Learned estimates of DFT results for possibly hypothetical materials

Calculations on a substitutional Ni impurity at the Cu site (NiCu) in Cu<sub>2</sub>HgSiTe<sub>3</sub>Se [Cm] (in the growth that favours it most) with ML-r²SCAN+rVV10 with HSE06 band edges (remark: further charges may be stable) yield a formation energy with Fermi level in mid gap of 1.07 eV. Calculations on interstitial H (H<sub>i</sub>) in Ba<sub>2</sub>P<sub>2</sub>TeO<sub>9</sub> [P-1] (in the growth that favours it most) with ML-r²SCAN with HSE06 band edges (remark: further charges may be stable) yield a formation energy with Fermi level in mid gap of 0.84 eV. Calculations on a Mg-on-Hf antisite defect (MgHf) in MgHfO<sub>3</sub> [Pbam] (in the growth that favours it most) with ML-r²SCAN with HSE06 band edges (remark: further charges may be stable) yield a formation energy with Fermi level in mid gap of 0.04 eV. Calculations on interstitial H (H<sub>i</sub>) in NaMg<sub>2</sub>ScTe<sub>4</sub> [I-42m] with an ML model of the study of a defect (r²SCAN+rVV10, against HSE06's band edges) (remark: further charges may be stable) yield a defect's formation energy in mid-gap, under the growth that favours it of 1.70 eV.